Values estimated by a neural network for materials that may not exist (not calculations)

Within ML-DFT-r2SCAN, orthorhombic Sc6Ni2Si (Immm) is found to have an estimated energy gap of 0.00 eV. Within ML-DFT-r2SCAN, tetragonal TaNb8(310) surface (I4/mmm) is found to have a work function φ of 3.80 eV. amorphous Ta0.7Ti0.3O2.35 on 4H-SiC was studied in ML-r²SCAN with hybrid band edges (remark: a learned potential made the glass; this method failed a lab check), where its conduction band offset (insulator relative to the semiconductor) equals 0.11 eV. monoclinic La5BN4(31-2) surface (C2/m) was studied in ML-DFT-r2SCAN, where its work function φ equals 2.13 eV. Within ML-r²SCAN+rVV10, melt-quenched amorphous (HfO2)0.55(SiO2)0.31(BaO)0.14 (remark: a learned potential made the glass) is found to have an energy of formation of -3.45 eV/atom. Within an ML model of a dielectric-dependent hybrid+SOC, the interface of β-Al0.75In0.25GaO3 with β-Al1.5Ga0.5O3, coherently strained to (001)-oriented β-AlIn0.25Ga0.75O3 (remark: this method failed a lab check) is found to have a valence band offset (first layer relative to the second layer) of 0.27 eV. Within ML-DFT-r2SCAN, monoclinic BiTaO4 (P2/c) is found to have a mh* of 0.97 m_e. Within ML-DFT-HSE06, triclinic LiLaAl3Zn3Te5As3 (P-1) is found to have an electronic dielectric constant of 7.99. Within ML-r²SCAN+rVV10 with HSE06 band edges, Pnnm NiSb2(101) on Cmce LaOS(110) (remark: this method failed a lab check) is found to have a Schottky barrier to the conduction band of 2.23 eV. melt-quenched amorphous (SiO2)0.87(P2O5)0.096(Al2O3)0.034 was studied in ML-r²SCAN with HSE06's shift (remark: a learned potential made the glass; this method failed a lab check), where its estimated Tauc gap equals 7.72 eV. tetragonal K3Cu8Fe2S8 (I4/mmm) was studied in ML-DFT-r2SCAN, where its formation energy equals -0.62 eV/atom. Within ML-DFT-r2SCAN, Sc2MoAs4 (P4/nmm) is found to have an estimated energy gap of 0.00 eV. tetragonal Sc8Pd4Hf4As15Te(001) surface (P4mm) was studied in ML-DFT-r2SCAN, where its surface energy per unit area equals 0.51 J m-2. YSi (001) on a Si2N2O (010) substrate was studied in ML-r²SCAN+rVV10 (remark: this method failed a lab check), where its ideal work of separation (W_sep) equals 2.18 J m-2. Within ML-r²SCAN+rVV10, tetragonal IrCuGe4 (I4/mcm) is found to have an incompressibility of 136 GPa. Within ML-RPBE, orthorhombic LaTl2Cr(110) surface (Cmcm) is found to have a chlorine adsorption energy calculated with the RPBE functional of -1.81 eV. Within ML-DFT-r2SCAN, melt-quenched amorphous (Y2O3)0.515(SiO2)0.409(TiO2)0.076 (remark: a learned potential made the glass) is found to have a ΔEf of -3.47 eV/atom. monoclinic Ca3Si8P14(010) surface (P2_1/c) was studied in ML-DFT-r2SCAN, where its surface energy per unit area equals 0.84 J m-2. monoclinic Be2SiO4(010) surface (Pc) was studied in ML-DFT-r2SCAN, where its ionisation energy equals 7.71 eV. the interface of Ba0.5Sr0.5HfO3 with SrTiO3, coherently strained to (001)-oriented SrTiO3 was studied in an ML model of a dielectric-dependent hybrid+SOC (remark: this method failed a lab check), where its conduction band offset (second layer relative to the first layer) equals -1.84 eV. orthorhombic NiNb3N4 (Cmmm) was studied in ML-DFT-r2SCAN, where its estimated energy gap equals 0.00 eV. tetragonal YPt2Sb (I4/mmm) was studied in ML-DFT-r2SCAN, where its plasma energy ħω_p equals 4.23 eV. Within ML-r²SCAN with HSE06 band edges, an Er5Ga3/BeTe (001) Schottky junction (remark: this method failed a lab check; 4f levels left out) is found to have a Schottky barrier to the conduction band of 1.02 eV. monoclinic Mo2WO5Br6 (C2) was studied in ML-r²SCAN+D4, where its shear modulus G equals 12.8 GPa.